# Predictions of a model fitted to DFT for possibly hypothetical materials

crystal & symmetry & method & E_g (r2SCAN, no SOC) [eV] \\
\hline
sodium lanthanum scandium telluride Na3LaSc2Te6 & C2/m & ML-r2SCAN meta-GGA & 1.28 \\